Machine-learning estimates, not calculations

* tetragonal SrTiO3 [I4/mcm], F on O's site next to Ga on Sr's site: surrogate HSE (remark: shallow levels aren't counted) transition level above valence band (+2/0) 3.14 eV
* rhombohedral perovskite lanthanum aluminum oxide, complex of Sr substituting for La and a K interstitial: estimated HSE binding energy (positive if they attract) (Sr_La(+1) + K_i(+1) → Sr_La–K_i(+2)) 0.11 eV